These calculated values have been blurred a little, so none is exact

1. wurtzite GaN [P63mc], B on Ga's site next to Cd on Ga's site: approximate HSE06 binding energy of the complex for B$_\text{Ga}^{0}$ + Cd$_\text{Ga}^{0}$ → (B$_\text{Ga}$-Cd$_\text{Ga}$)$^{0}$ (> 0 is attractive) 0.7 eV
2. wurtzite aluminum nitride, Be$_\text{Al}$-Li$_\text{Al}$ complex: approximate HSE06 binding energy of the complex for Be$_\text{Al}^{-}$ + Li$_\text{Al}^{2-}$ → (Be$_\text{Al}$-Li$_\text{Al}$)$^{3-}$ (> 0 is attractive) -0.87 eV